# Learned estimates of DFT results (not first-principles results)

Within ML-r2SCAN+rVV10 shifted to the HSE06 gap, S18Li13NO2 (space group P-1) is found to have a Δn (long-wavelength limit) of 0.202.

Na2Ga(CO3)(PO4) (space group P21/m, No. 11) was studied in ML-r2SCAN+U shifted to the HSE06 gap, where its Δn (long-wavelength limit) equals 0.068.

Rb4TaNb3O12 (space group R3, No. 146) was studied in ML-r2SCAN shifted to the HSE06 gap, where its Δn (long-wavelength limit) equals 0.098.

Within ML-r2SCAN shifted to the HSE06 gap, Cs4Sb3Si4Se17 (space group C2/m) is found to have a Δn (long-wavelength limit) of 0.217.